Machine-learning estimates for known or invented materials.

ML-r²SCAN predicts that Hf3W on amorphous HfO2 (remark: a learned potential made the glass) has an unrelaxed W_sep of 3.78 J/m^2.
ML-r²SCAN predicts that largely disordered LaPt on top of amorphous alumina, with 7 interfacial O atoms per nm² (remark: a learned potential made the glass) has an unrelaxed W_sep of 2.89 J/m^2.